ML-r2SCAN+rVV10 with HSE06 band edges gives Y2MoO6(100) (C2/c)/Cu2WS4(001) (I-42m) a valence band offset of Y2MoO6 with respect to Cu2WS4 of -0.35 eV. ML-r2SCAN+rVV10 with HSE06 band edges predicts that SnSe(010) (Cmcm)/HfS2(0001) (P-3m1) has a valence band offset of SnSe with respect to HfS2 of 1.64 eV. ML-r2SCAN+rVV10 with HSE06 band edges gives ZrOS(110) (P2_13)/RbNdS2(10-14) (R-3m), fit 2 (remark: 4f levels left out) a valence band offset of ZrOS with respect to RbNdS2 of -0.55 eV. ML-r2SCAN+rVV10 with HSE06 band edges gives KH(100) (Fm-3m)/Si3Ge(112) (P-4m2) [diamond structure (110)], fit 3 a valence band offset of KH with respect to Si3Ge of -1.02 eV. ML-r2SCAN+rVV10 with HSE06 band edges predicts that As2O5(100) (P2_12_12_1)/Ba2ZnN2(001) (I4/mmm) has a valence band offset of As2O5 with respect to Ba2ZnN2 of -3.32 eV. ML-r2SCAN+rVV10 with HSE06 band edges gives Cu3TaS4(110) (P-43m)/Ca3WO6(10-1) (P2_1/c) a valence band offset of Cu3TaS4 with respect to Ca3WO6 of 2.10 eV. ML-r2SCAN+rVV10 with HSE06 band edges gives Ba3P4(010) (Fdd2)/La2SiO5(10-1) (P2_1/c) a valence band offset of Ba3P4 with respect to La2SiO5 of 3.41 eV. ML-r2SCAN+rVV10 with HSE06 band edges predicts that SrZrO3(001) (Pnma)/Mg2SiO4(100) (Pnma) has a valence band offset of SrZrO3 with respect to Mg2SiO4 of 0.63 eV. ML-r2SCAN+rVV10 with HSE06 band edges gives RbO(001) (Immm)/Ba2PdF6(100) (Cmce) a valence band offset of RbO with respect to Ba2PdF6 of 2.44 eV. ML-r2SCAN+rVV10 with HSE06 band edges gives NaScO2(10-11) (R-3m)/HfO2(100) (P4_2/nmc) a valence band offset of NaScO2 with respect to HfO2 of 0.01 eV. ML-r2SCAN+rVV10 with HSE06 band edges gives InGaSb2(100) (P-4m2) [zincblende (110)]/BaAu2P4(001) (Fddd) a valence band offset of InGaSb2 with respect to BaAu2P4 of 0.39 eV. ML-r2SCAN+rVV10 with HSE06 band edges predicts that RbDyS2(0001) (R-3m)/KMgF3(110) (Pm-3m) (remark: 4f levels left out) has a valence band offset of RbDyS2 with respect to KMgF3 of 7.04 eV. ML-r2SCAN+rVV10 with HSE06 band edges gives PtAs2(100) (Pa-3)/AlGaAs2(100) (P-4m2) [zincblende (110)] a valence band offset of PtAs2 with respect to AlGaAs2 of 0.25 eV. ML-r2SCAN+rVV10 with HSE06 band edges predicts that BaSe(100) (Fm-3m)/KI(100) (Fm-3m) has a valence band offset of BaSe with respect to KI of 1.14 eV. ML-r2SCAN+rVV10 with HSE06 band edges predicts that MgO(100) (Fm-3m)/Sr2NBr(10-14) (R-3m) has a valence band offset of MgO with respect to Sr2NBr of -2.28 eV. ML-r2SCAN+rVV10 with HSE06 band edges gives Fm-3m K2O(111) on I-4 InPS4(100) a valence band offset of K2O with respect to InPS4 of 2.08 eV. ML-r2SCAN+rVV10 with HSE06 band edges predicts that WO3(001) (P4/nmm)/Bi2O2S(110) (Pnnm) has a valence band offset of WO3 with respect to Bi2O2S of -2.09 eV. ML-r2SCAN+rVV10 with HSE06 band edges predicts that Al4CO4(010) (Cmc2_1)/BaF2(111) (Fm-3m) has a valence band offset of Al4CO4 with respect to BaF2 of 2.59 eV. ML-r2SCAN+rVV10 with HSE06 band edges predicts that Ca3BiN(110) (Pm-3m)/Cu2ZnSiS4(010) (Pmn2_1) has a valence band offset of Ca3BiN with respect to Cu2ZnSiS4 of 2.73 eV. ML-r2SCAN+rVV10 with HSE06 band edges gives NaBr(100) (Fm-3m)/Cu2O(110) (Pn-3m) a valence band offset of NaBr with respect to Cu2O of -2.52 eV. ML-r2SCAN+rVV10 with HSE06 band edges predicts that PbO(100) (Pbcm)/Ca3SnO(100) (Pm-3m) has a valence band offset of PbO with respect to Ca3SnO of -3.44 eV. ML-r2SCAN+rVV10 with HSE06 band edges predicts that RbHoS2(10-14) (R-3m)/CaB2O4(001) (Pbcn) (remark: 4f levels left out) has a valence band offset of RbHoS2 with respect to CaB2O4 of 2.36 eV. ML-r2SCAN+rVV10 with HSE06 band edges predicts that P21/m Bi2In4S9(100) on P-6m2 InSe(0001) has a valence band offset of Bi2In4S9 with respect to InSe of -1.35 eV. ML-r2SCAN+rVV10 with HSE06 band edges predicts that MgSe2(100) (Pa-3)/BaTiO3(100) (Amm2) has a valence band offset of MgSe2 with respect to BaTiO3 of 2.37 eV.